Surrogate-model predictions

A pair made of a B dopant on an In site and a Cl dopant on a P site in ZB InP was studied in ML-predicted HSE06 hybrid DFT, where its association energy for EF = Ev + Eg/2 (positive = bound) equals 0.33 eV.

Vacancy-mediated N diffusion on the C sublattice in 4H-SiC (net charge 0) was studied in estimated HSE06 hybrid DFT, where its migration barrier equals 3.8 eV.

A pair made of an Ag dopant on a Zr site and the N interstitial in monoclinic ZrO2 (space group P2_1/c, #14) was studied in ML-HSE06 hybrid DFT, where its association energy for neutral defects (positive = bound) equals 4.21 eV.

C on O's site next to Cu on Ge's site in α-quartz GeO2 (space group P3121) was studied in ML-estimated HSE06 hybrid DFT, where its association energy for Fermi level at the host's own trapped hole's level (positive = bound) equals 6.28 eV.

A pair made of a C dopant on an Al site and a vacancy on the Al sublattice in θ-Al2O3 (space group C2/m, #12) was studied in ML-estimated HSE06 hybrid DFT, where its association energy for (C_Al-V_Al)′ from C_Al^{•} + V_Al′′ (positive = bound) equals 1.89 eV.

A pair made of a lattice vacancy and the F interstitial in diamond (C) was studied in surrogate HSE06 hybrid DFT, where its association energy for (V_C-F_i)′′ from V_C′ + F_i′ (positive = bound) equals 2.84 eV.

A vacancy of Ge next to interstitial N in diamond-cubic Ge (space group Fd-3m) was studied in ML-HSE06 hybrid DFT, where its association energy for p-type limit, EF = Ev (positive = bound) equals 2.08 eV.

Within estimated HSE06 hybrid DFT, a pair made of the F interstitial and the Na interstitial in ZrHfO4 (space group Pc, #7) (an ordered alloy) is found to have an association energy for neutral defects (positive = bound) of 4.64 eV.

Vacancy-mediated Nb diffusion on the Ga sublattice in β-Ga2O3 (triply negative) was studied in ML-r2SCAN meta-GGA, where its migration barrier equals 2.43 eV.

Within surrogate HSE06 hybrid DFT, Fe on Hf's site next to Re on Hf's site in HfO2 (space group Pca21) is found to have an association energy for (Fe_Hf-Re_Hf)′′′′′′ from Fe_Hf′′ + Re_Hf′′′′ (positive = bound) of -0.88 eV.

Within estimated r2SCAN meta-GGA, vacancy-mediated Pd diffusion on the Si sublattice in C54 TiSi2 is found to have a migration barrier of 1.41 eV.

A pair made of a Ge dopant on a Si site and a Li dopant on a Si site in alpha-quartz SiO2 (space group P3_221, #154) was studied in ML-HSE06 hybrid DFT, where its association energy for p-type limit, EF = Ev (positive = bound) equals 0.47 eV.

Within ML-estimated HSE06 hybrid DFT, Sb interstitial migration in β-Si3N4 (net charge 0) is found to have a migration barrier of 0.27 eV.

A pair made of a vacancy on the O sublattice and the Cu interstitial in α-SnO (space group P4/nmm, #129) was studied in estimated HSE06 hybrid DFT, where its association energy for (V_O-Cu_i)^{•} from V_O^{×} + Cu_i^{•} (positive = bound) equals 0.82 eV.

Within ML-HSE06 hybrid DFT, a pair made of a Fe dopant on an Al site and a Ge dopant on an Al site in w-AlN (remark: shallow levels aren't counted) is found to have a (0/2−) CTL above the VBM of 5.11 eV.

A pair made of the F interstitial and the O interstitial in hexagonal GaN was studied in ML-estimated HSE06 hybrid DFT (remark: shallow levels aren't counted), where its (1+/0) CTL above the VBM equals 0.78 eV.